Approximate values from a learned model (not simulated directly)

monoclinic La2MgZr3Ru6 (space group P2_1), (001) face
functional: ML-r2SCAN meta-GGA
surface energy: 1.36 J/m²

Zr3Os2AuSb3 (space group Imm2), at 300 K
functional: ML-r2SCAN meta-GGA
isotopically pure lattice thermal conductivity: 10.2 W/(m K)

junction between PbHfxSn1−xO3 (x = 0.25) and KTaxNb1−xO3 (x = 0.25) grown on SrZr0.5Hf0.5O3(001)
functional: an ML model of a dielectric-dependent hybrid with spin–orbit coupling
remark: this method failed a lab check
electron barrier from the first layer into the second: -1.05 eV

amorphous As25Sb23Se52
functional: ML-r2SCAN with HSE06's shift
remark: a learned potential made the glass; this method failed a lab check
predicted Tauc gap: 1.29 eV